compound	space group	case	method	remark	result
In0.25Al0.3125Ga0.4375N/Al0.9375In0.0625N, (0001) orientation, at the in-plane lattice constant of GaN	-	-	ML-HSE06+SOC	this method failed a lab check	electron barrier from the first layer into the second 1.3 eV
KErS2 (10-14)/ThRh3 (110) interface	-	-	ML-r2SCAN+rVV10	this method failed a lab check	work of separation 2.1 J/m²
Y6SnTe3Se2	P4/nmm	-	ML-r2SCAN+rVV10	-	shear modulus 39 GPa
copper zinc scandium sulfide (CuZnScS3)	R3m	-	ML-r²SCAN	-	shear modulus 35 GPa
Nb (100)/1L WS2 junction	-	-	ML-r2SCAN+rVV10 with HSE06 band edges	this method failed a lab check	electron barrier 0.7 eV
dysprosium nickel silicide (Dy2Ni3Si5)	Ibam	-	ML-r²SCAN	-	phonon-limited resistivity at 300 K 22 μΩ cm
aluminum vanadium molybdenum oxide (AlVMoO6)	P4_2nm	at T = 300 K	ML-r2SCAN+U	-	isotopically pure lattice thermal conductivity 7 W/(m K)
Hf4GeSi7	I2_12_12_1	Si_i migration, path: the easiest	ML-r2SCAN on a learned potential's paths	-	migration barrier 0.3 eV
Ba3Ca7Cd3Ni7O4	P3m1	(01-11) surface plane	ML-RPBE	-	adsorption energy of N by RPBE -0.5 eV
Sr2LiCa4Au2N9	P-1	-	ML-r²SCAN	-	electronic permittivity by r2SCAN 7.6
GaP/B2Hf2O7 interface	-	-	ML-r2SCAN with hybrid band edges	a learned potential made the glass; this method failed a lab check	electron barrier 2.2 eV
Ca4P2O (001)/Ca3SnO (100) interface	-	-	ML-r2SCAN+rVV10 with HSE06 band edges	-	valence offset (film less substrate) -2.4 eV